Every entry in this file is a machine-learned estimate of what the listed functional would return, not a calculated or measured result. Some random noise has been added.

According to estimated r2SCAN, the best-site segregation energy (interface minus semiconductor interior) for substitutional N on the Si site at the interface of Si(111) with an overlayer of V3Pd (remark: an idealized interface) equals -2.1 eV.
With exchange and correlation described by estimated r2SCAN, the dopant segregation energy (best interface site relative to the semiconductor interior, negative if the interface is preferred) for one Mn atom in an interstitial position at the junction of LaRh2 and Ge(110) (remark: an idealized interface) is about -2.20 eV.
Estimated r2SCAN puts the best-site segregation energy (interface minus semiconductor interior) for one Ta atom in an interstitial position at the buried interface of Mo (bcc)-covered Ge(110) (remark: an idealized interface) at -3.9 eV.
Within the estimated r2SCAN approximation, the best-site segregation energy for substitutional Sb at the buried interface of Ir2Si (Co2Si type)-covered Si(111) (remark: an idealized interface) takes the value about -1.2 eV.
With exchange and correlation described by estimated r2SCAN, the interfacial segregation energy (energy at the preferred interface site, taking the semiconductor interior as zero) for an interstitial Ru atom at the Nb3Au2/SiGe(110) interface (remark: an idealized interface) is -2.1 eV.
Property: best-site segregation energy; system: the BeAu/Si(001) interface with C on the Si sublattice (remark: an idealized interface); estimated r2SCAN value: about -0.4 eV.
For the Sb-on-Si substitution at the Yb/Si(001) interface (remark: an idealized interface), the solute segregation energy (energy with the dopant at its preferred interface site less that with it in the semiconductor) expected from estimated r2SCAN is -1.75 eV.
Question: For the TaB2/Si(111) heterointerface hosting Nb at an interstitial site (remark: an idealized interface), what is the interfacial segregation energy (energy at the preferred interface site, taking the semiconductor interior as zero) in estimated r2SCAN? Answer: about -2.1 eV.
The segregation energy (dopant energy at the best interface site minus that inside the semiconductor) that estimated r2SCAN assigns to P on a host lattice site at the interface that Ge(001) forms with amorphous Ho0.7Si0.3O1.41N0.16 (remark: an idealized interface; a learned potential made the glass) is -1.5 eV.
For a single Ge atom replacing Si at the interface of W on Si(111) (remark: an idealized interface), the best-site segregation energy (interface minus semiconductor interior) expected from estimated r2SCAN is about 0.4 eV.
